Estimates, from a fitted model

ML-estimated band gap [eV]
Te2P1.9As0.1O9 | 4.0
BrLa3O4 | 5.2
HfMnN2 | 1.6
SnPbS1.6Se0.4 | 0.9
AsMnTe3 | 0.61
Zr0.9Hf0.1Mo2O8 | 3.3
Gd0.98Eu0.0069Tm0.0031Tb0.01AlO3 | 7.1
Pb2C2S3I4 | 2.3
RbTa3Ti0.8Si1.2O12 | 3.6
CuTe2Tm | 0.9
BIn3S3Te3 | 1.6
Nd4O15SrTi4 | 3.7
Ca4I3Sb2 | 1.8
Cr0.15Hg3Bi1.85S2Cl8 | 2.9
BaTa0.7Nb0.3NO2 | 1.8
P0.95As0.05Pb2IO7 | 3.8
B2BaO6Rb4 | 4.5
Ca6PtS8 | 2.2
AlTlSiS4 | 3.2
Gd2MgO4 | 5.7
Cs2Zr0.25Ti0.75Br6 | 1.9
GeMg3Se8Yb2 | 1.7
Pb0.23Ga0.77PO0.052 | 1.2
AgS2Sc | 2.1